formula; space group; theory; highest phonon frequency [cm-1]
BaMn2SnSe4; P3_121; ML-DFT (r2SCAN); 234
HfTi2O6; Pbcn; ML-r2SCAN+rVV10; 855
HgCdS2; P-4m2; ML-DFT (r2SCAN); 294
PdMoO4; I4_1md; ML-r2SCAN+U; 799
TiAuP; P4/mmm; ML-DFT (r2SCAN); 411
Ba3SrS4; Cmmm; ML-r2SCAN+rVV10; 268
CaSbO3; I-42d; ML-DFT (r2SCAN); 681
CoTmTe2; Pnma; ML-r2SCAN+rVV10; 216
ZrCu2S6; Fdd2; ML-r2SCAN+rVV10; 499
CaSi2O4; Cmcm; ML-r2SCAN+U; 1057
Sr3Ti3Ge3N4O9; Pnma; ML-DFT (r2SCAN); 997
Ir2Pt2Cu; R-3m; ML-DFT (r2SCAN); 221
Chevrel-phase PrMo6Se8; -; ML-DFT (r2SCAN); 312
CaZn2CuS4O16; P1; ML-r2SCAN+U; 1310
Hf2ZrSi; Cmcm; ML-DFT (r2SCAN); 341
Ta24Cu7Ir21; R-3m; ML-DFT (r2SCAN); 242
PbVAsO4; P-1; ML-DFT (r2SCAN); 801
Rh2SnO4I2; Pnma; ML-DFT (r2SCAN); 704
NiIrP; P-62m; ML-DFT (r2SCAN); 445
CeGdS3; Pnma; ML-DFT (r2SCAN); 329
Na4Ir2Se6; C2/m; ML-DFT (r2SCAN); 236
HgCdTe2; P-4m2; ML-DFT (r2SCAN); 155
SrCaZnAs2; Cmc2_1; ML-r2SCAN+rVV10; 269
K2Na14Zr3O14; Immm; ML-DFT (r2SCAN); 672